Machine-learning estimates for materials that may not exist.

[ML-r2SCAN+rVV10] Ge3Te2P [C2/m]: mean sound speed = 2.2 km/s
[ML-r2SCAN] Ag2HgSnS4 [I-42m]: mean sound speed = 1.7 km/s